ML estimates for possibly hypothetical materials (not calculations):

With an ML model of a dielectric-dependent hybrid + spin-orbit coupling, we obtain for β-(AlₓGa₁₋ₓ)₂O₃ (x = 0.25)/β-Al₁.₂₅In₀.₂₅Ga₀.₅O₃ on a (010) β-Al₀.₅In₀.₂₅Ga₁.₂₅O₃ substrate (remark: this method failed a lab check) a valence-band edge of β-Al₀.₅Ga₁.₅O₃ above that of β-Al₁.₂₅In₀.₂₅Ga₀.₅O₃ of 0.2 eV.
Calculations on Sb(0001) on LiYF4(101) (scheelite structure) with ML-r2SCAN+rVV10 with HSE06 band edges yield a barrier height ΦBn of 4.5 eV.
Calculations on Hf(CN₂)F₂ in P4/mmm, tetragonal with ML-r2SCANh yield a static dielectric constant κ of 13.
Calculations on Hg₀.₀₆₂₅Zn₀.₆₈₇₅Cd₀.₂₅Se/AlₓGa₁₋ₓAs (x = 0.9375) on a (110) Si substrate with ML-HSE06 + spin-orbit coupling (remark: this method failed a lab check) yield a conduction-band edge of Al₀.₉₃₇₅Ga₀.₀₆₂₅As above that of Hg₀.₀₆₂₅Zn₀.₆₈₇₅Cd₀.₂₅Se of 0.2 eV.
Calculations on SiO₂/HfO₂ (amorphous, oxide dipole layer with Ta/Pm = 75/25) with ML-r2SCAN meta-GGA (remark: a learned potential made the glass; this method failed a lab check; the HfO2 is largely crystalline) yield a Vt shift of -0.21 V.
With ML-r2SCAN meta-GGA, we obtain for Hf₄Ti₄CuN₄ in P2₁2₁2, orthorhombic a plasma energy of 2.6 eV.
Calculations on S vacancy migration in NiS in Fm3̄m, cubic (path: the easiest) with ML-r2SCAN on a learned potential's paths yield a barrier height for migration of 1.8 eV.
With ML-r2SCAN meta-GGA, we obtain for Ba₃Sr₆Mg in C2/m, monoclinic a bulk resistivity at room temperature of 76 micro-ohm cm.